Ag₂SeO₄ (001) (Fddd) on Ba₂ZnSb₂ (010) (Ibam) was studied in ML-r2SCAN+rVV10 with HSE06 band edges, where its valence offset (film less substrate) equals -1.96 eV.

Within ML-r2SCAN+rVV10 with HSE06 band edges, Fm-3m BaSe(100) on Pa-3 RuTe2(100) is found to have a valence offset (film less substrate) of -0.01 eV.

Within ML-r2SCAN+rVV10 with HSE06 band edges, ZnAl₂Te₄ (100) (I4̄) on LaCuOS (102) (P4/nmm) is found to have a valence offset (film less substrate) of -1.08 eV.

Within ML-r2SCAN+rVV10 with HSE06 band edges, ThO₂ (110) (Fm3̄m) on Ba₃V₂O₈ (011̄2) (R3̄m) is found to have a valence offset (film less substrate) of 0.76 eV.

As₂Te₃ (201) (C2/m) on Al₂O₃ (100) (C2/m) was studied in ML-r2SCAN+rVV10 with HSE06 band edges, where its valence offset (film less substrate) equals 2.89 eV.

Pna21 BeSiN2(010) on Pm-3m KZnF3(100) was studied in ML-r2SCAN+rVV10 with HSE06 band edges, where its valence offset (film less substrate) equals 2.30 eV.

GeS (100) (Pnma) on CsICl₂ (011̄2) (R3̄m) was studied in ML-r2SCAN+rVV10 with HSE06 band edges, where its valence offset (film less substrate) equals 1.78 eV.

Within ML-r2SCAN+rVV10 with HSE06 band edges, Li₃TaO₄ (001) (C2/c) on SiGe (110) (F4̄3m) is found to have a valence offset (film less substrate) of -4.27 eV.

Within ML-r2SCAN+rVV10 with HSE06 band edges, TiS₃ (101̄) (P2₁/m) on BiVO₄ (110) (C2/c) is found to have a valence offset (film less substrate) of 1.31 eV.

Within ML-r2SCAN+rVV10 with HSE06 band edges, R-3m NaInSe2(11-20) on Fm-3m RbH(100) is found to have a valence offset (film less substrate) of 0.01 eV.

P63/mmc MoS2(0001) on P63mc AlN(11-20), fit 2 was studied in ML-r2SCAN+rVV10 with HSE06 band edges, where its valence offset (film less substrate) equals 1.03 eV.

SnS₂ (0001) (P3̄m1) on Cu₂O (111) (Pn3̄m) was studied in ML-r2SCAN+rVV10 with HSE06 band edges, where its valence offset (film less substrate) equals -1.18 eV.